Crystal	Symmetry	Case	Theory	Remark	Result
stannite copper cadmium germanium sulfide	-	copper-site vacancy ($\mathrm{V_{Cu}}$)	ML-DD-RSH-CAM	further charges may be stable	(0/-) charge transition level above the VBM 0.15 eV
amorphous Si94Al6 oxynitride with 18% N	-	-	ML-r2SCAN	a learned potential made the glass	ε$_s$ 4.69
cubic NbAg$_3$S$_4$	P-43m	ruthenium-on-niobium substitution ($\mathrm{Ru_{Nb}}$), under the most favorable growth conditions for the defect	ML-r²SCAN+rVV10 with HSE06 band edges	further charges may be stable	formation energy ΔE$_f$ with the Fermi level at the center of the bandgap 1.99 eV
rhombohedral IrNa$_6$RaO$_6$	R-3m	-	ML-HSE06	-	estimated energy band gap 1.57 eV
interface of LaScO$_3$ with NaNb$_{0.5}$Sb$_{0.5}$O$_3$, (001) orientation, at the in-plane lattice constant of LSAT	-	-	an ML model of a dielectric-dependent hybrid + SOC	this method failed a lab check	conduction band offset ΔE$_c$ (positive if lower in LaScO$_3$) -1.95 eV
orthorhombic Bi$_2$SnAu$_3$(010) surface	Cmcm	-	ML-r²SCAN+rVV10	-	work function 4.37 eV
Ir (001) on top of Mo$_2$N (001) (anti-anatase type)	-	-	ML-r²SCAN+rVV10	this method failed a lab check	interfacial work of separation 4.72 J/m²
Ca3Mn3BeGe8Ir4	Cm	-	ML-r2SCAN	-	E$_{form}$ -0.50 eV per atom
Fm-3m Li3Sb(100) on I4/mmm Sr4As2O(001)	-	-	ML-r²SCAN+rVV10	this method failed a lab check	interfacial work of separation 0.95 J/m²
monoclinic CaBa(AsO4)F	C2/c	O-on-F antisite (O_F), in the growth that favours it most	ML-r²SCAN with HSE06 band edges	further charges may be stable	formation energy ΔE$_f$ with the Fermi level at the center of the bandgap 1.03 eV
tetragonal In$_2$CuPS$_2$	I-4m2	tellurium-on-phosphorus substitution ($\mathrm{Te_{P}}$)	ML-r²SCAN with HSE06 band edges	further charges may be stable	(0/-) charge transition level above the VBM 1.19 eV
Sr2Co2AlF11	P32	-	ML-HSE06	-	estimated energy band gap 5.06 eV